Machine-learning estimates for known or invented materials (not calculations)

ML-r2SCAN run on NaKAgH3 (P21/m) finished: effective mass of electrons = 0.56 m_e
ML-r2SCAN+rVV10 run on InGa2As3 (Cmc21) finished: effective mass of electrons = 0.056 m_e
ML-r2SCAN+rVV10 run on KCs3Br6 (P21/c) finished: effective mass of electrons = 8.6 m_e
ML-r2SCAN+U run on Ba3Mo2O9 (P63/mmc) finished: effective mass of electrons = 3.5 m_e
ML-r2SCAN+rVV10 run on Np6Br4Cl8O9 (P-3m1) finished: effective mass of electrons = 7.8 m_e
ML-r2SCAN+rVV10 run on K3Rb3MgNpCl12 (R-3m) finished: effective mass of electrons = 22.6 m_e
ML-r2SCAN+rVV10 run on Rb3KAu6S5 (P31m) finished: effective mass of electrons = 0.62 m_e
ML-r2SCAN+rVV10 run on C5H5BF4CsNO (Pbcm) finished: effective mass of electrons = 5.5 m_e
ML-r2SCAN+rVV10 run on Sc2Ge2O7 (I4/mcm) finished: effective mass of electrons = 1.21 m_e
ML-r2SCAN+U run on Li3Mo4O8 (P2) finished: effective mass of electrons = 9.6 m_e
ML-r2SCAN run on BaCa2In2O6 (I4/mmm) finished: effective mass of electrons = 0.37 m_e
ML-r2SCAN run on B5AsP3N (Pca21) finished: effective mass of electrons = 0.39 m_e
ML-r2SCAN+rVV10 run on In2Bi2Se3S3 (Cm) finished: effective mass of electrons = 0.33 m_e
ML-r2SCAN run on CaMgN12 (P4/mmm) finished: effective mass of electrons = 1.35 m_e
ML-r2SCAN+rVV10 run on Tl3ScAc2S6 (C2/m) finished: effective mass of electrons = 1.34 m_e
ML-r2SCAN run on KTlH2 (I-42d) finished: effective mass of electrons = 0.41 m_e
ML-r2SCAN+U run on NaTiCrF7 (P21) finished: effective mass of electrons = 16.7 m_e
ML-r2SCAN run on K3LaO4(OH)2·2H2O (P21/c) finished: effective mass of electrons = 1.68 m_e
ML-r2SCAN run on ScGaGeS4 (I-4) finished: effective mass of electrons = 1.40 m_e
ML-r2SCAN run on CuTaSiO5(OH) (P21) finished: effective mass of electrons = 12.6 m_e
ML-r2SCAN+rVV10 run on CsInAuSe2 (Cmme) finished: effective mass of electrons = 0.64 m_e
ML-r2SCAN+U run on RbBaTi12O22 (C222) finished: effective mass of electrons = 8.4 m_e
ML-r2SCAN+rVV10 run on BaRe2H28C28O16 (P-3m1) finished: effective mass of electrons = 17.6 m_e
ML-r2SCAN run on Na2ScSbSe4 (Imma) finished: effective mass of electrons = 0.66 m_e
ML-r2SCAN run on Ac4FeAl3O12 (Im-3m) finished: effective mass of electrons = 10.0 m_e
ML-r2SCAN run on Ca6N3I2Br (P-3m1) finished: effective mass of electrons = 0.62 m_e
ML-r2SCAN+U run on La10Y10Zn12Te21O21 (I4/mcm) finished: effective mass of electrons = 0.77 m_e
ML-r2SCAN+rVV10 run on Pb2SrWO6 (C2/m) finished: effective mass of electrons = 0.87 m_e
ML-r2SCAN run on BaAc6MgCr2O17 (P-3m1) finished: effective mass of electrons = 7.1 m_e
ML-r2SCAN run on SrZnTi2O6 (C2/c) finished: effective mass of electrons = 4.2 m_e
ML-r2SCAN+U run on CoHgSb2RuO8 (P-1) finished: effective mass of electrons = 1.88 m_e
ML-r2SCAN run on LaCuSO6 (C2) finished: effective mass of electrons = 9.0 m_e